# Output of a DFT surrogate for known or invented materials

We ran ML-DFT (r2SCAN) on the (010) surface plane of TlMgBa3 (Cmcm, No. 63) and found that its vacuum work function is 2.4 eV. When the Cd2SeTe(001)–YSe interface is calculated with ML-DFT (r2SCAN), the γ_int is -0.7 J/m².